ML-r²SCAN+rVV10 with HSE06 band edges predicts that wolframite-type ZnWO4(010) on top of hexagonal GaS(0001) has a valence band lineup (ZnWO4 measured from GaS) of -1.91 eV.